{"compound": "Rh(111)/S-terminated Ti2SC(0001) interface", "method": "ML-r²SCAN+rVV10", "remark": "this method failed a lab check", "work of separation [J/m2]": 2.45}
{"compound": "Ru(0001)/Zr-terminated Zr2SnC(0001) interface", "method": "ML-r²SCAN+rVV10", "remark": "this method failed a lab check", "work of separation [J/m2]": 5.10}
{"compound": "Pd(111)/BaO-terminated BaZrO3(001) interface", "method": "ML-r²SCAN+rVV10", "remark": "this method failed a lab check", "work of separation [J/m2]": 1.03}
{"compound": "Cu3Au(111) on MgWO4(−111) (wolframite structure)", "method": "ML-r²SCAN+rVV10", "remark": "this method failed a lab check", "work of separation [J/m2]": 0.68}